Estimates, from a fitted model

Columns: ML-estimated nanoindentation hardness [GPa]; ML-estimated enthalpy of formation from the elements [eV atom⁻¹]; ML-estimated highest phonon frequency [cm^-1]
Ba₀.₂Eu₀.₈MnSn = 2.56 -0.53 198
Ti₀.₄₅Nb₂.₅₅Si₀.₉₂ = 13.7 -0.51 385
V₁.₃AsRu₀.₇ = 6.7 -0.49 320
CSbTa₂ = 5.3 -0.51 637
ZrBr3.13F0.1 = 1.42 -1.67 308
Al₀.₁Ga₀.₉F₃ [R-3c] = 4.32 -3.10 677
CSiTi [Cmcm] = 10.4 -0.63 682
AlFe₄Sm = 6.0 -0.18 336
BiCd = 0.80 0.01 110
Zr0.8Ce0.2HfNb = 3.10 -0.08 227
Eu₂K₂NiO₁₃S₄ = 4.36 -2.09 1008
ClF = 0.67 -0.50 644
Al₉CuIr₁₀ = 9.0 -0.83 408
Co₀.₉₆Fe₀.₀₁₅Ni₀.₀₂₉SbS₀.₉₇₆₁O₀.₀₁₉₉ = 9.2 -0.43 380
Co₁.₃₅Al₁.₆₅O₄ = 14.4 -2.63 730
Pr3YO6 = 7.2 -3.77 564